Predictions of a model fitted to DFT (not first-principles results)

ML-DFT (r2SCAN) predicts that the (221) surface of PbZrO4 (P2/c) has a surface formation energy of 1.12 J/m^2.
ML-r²SCAN+rVV10 gives amorphous Ga83Zn14Mg3 oxide (remark: a learned potential made the glass) a mass density (ρ) of 5.19 g/cm³.
ML-r²SCAN and HSE06 gives La3Sc5O12 (I2_12_12_1) an optical permittivity ε_opt of 3.96.
ML-hybrid DFT (HSE06) predicts that As2P (P21212) has an optical permittivity ε_opt of 10.1.
ML-r²SCAN+rVV10 with HSE06 band edges gives monolayer PbI2 on Re(0001) (remark: this method failed a lab check) an Ec − EF at the interface of -0.09 eV.
ML-r²SCAN+rVV10 gives a-Nb0.49Ti0.4Si0.11O2.245 (remark: a learned potential made the glass) a mass density (ρ) of 3.99 g/cm³.
ML-DFT (r2SCAN) predicts that MgNi2O4 (P4_122) (at 300 K) has an isotopically pure lattice thermal conductivity of 23.8 W/(m·K).
an ML model of a dielectric-dependent hybrid + spin-orbit coupling gives Ba0.5Pb0.5TiO3/NaTaO3 on NaTa0.25Nb0.75O3(001) (remark: this method failed a lab check) a valence-band edge of the first layer above that of the second layer of 1.44 eV.